Within ML-r²SCAN, Sr2SnO4 (#139) is found to have a high-frequency dielectric constant ε∞ of 3.62.

Within ML-r2SCANh, ordered MgGeAs1.5P0.5 (#5) is found to have a high-frequency dielectric constant ε∞ of 9.0.

CaB12H12 (#15) was studied in ML-HSE, where its high-frequency dielectric constant ε∞ equals 2.92.

Within ML-r²SCAN, Hg2ZnS3 (#46) is found to have an electronic dielectric permittivity εel (r2SCAN meta-GGA) of 8.2.

Within ML-HSE, MgMn(PO4)2 (#12) is found to have a high-frequency dielectric constant ε∞ of 3.69.

Within ML-HSE, MgV2O2F8 (#12) is found to have a high-frequency dielectric constant ε∞ of 2.23.

YTlInAsS5 (#62) was studied in ML-HSE06, on the structure from r2SCAN+rVV10, where its high-frequency dielectric constant (HSE06) equals 7.24.

Within ML-r2SCAN+U+rVV10 and HSE06, KRbMn2Cl3F3 (Pm-3m) is found to have a high-frequency dielectric constant ε∞ of 2.61.

HfSi2Sn3Te6Se8 (P31) was studied in ML-r2SCAN and r2SCAN+rVV10, where its high-frequency dielectric constant ε∞ equals 10.7.

Within ML-r²SCAN, C11H9Cl2NO2 (#2) is found to have a high-frequency dielectric constant ε∞ of 2.97.

ordered Sn0.5Ge0.5Se (#8) was studied in ML-HSE06, on the structure from r2SCAN+rVV10, where its high-frequency dielectric constant (HSE06) equals 19.8.

Within ML-HSE, Ge4H7LiO2 (#14) is found to have a high-frequency dielectric constant ε∞ of 3.55.

SrMg2S3 (Cc) was studied in ML-r²SCAN, where its high-frequency dielectric constant ε∞ equals 4.02.

MgCaP4O12 (#15) was studied in ML-r2SCAN+U and HSE06, where its high-frequency dielectric constant ε∞ equals 2.43.

Within ML-HSE, LiMgAlH6 (P321) is found to have a high-frequency dielectric constant ε∞ of 3.69.

Within ML-r2SCAN and r2SCAN+rVV10, Ga2NaHoCl6 (#225) is found to have a high-frequency dielectric constant ε∞ of 3.34.